# Neural-network predictions (not first-principles results)

According to ML-r²SCAN+U+rVV10, Ac2Mg2MnCrO10 (Pna21) has a modulus of rigidity (G) of 75 GPa.

According to ML-r²SCAN+rVV10, In$_{3}$Si$_{3}$P$_{3}$C$_{5}$ (Pmn2$_{1}$) has a modulus of rigidity (G) of 79 GPa.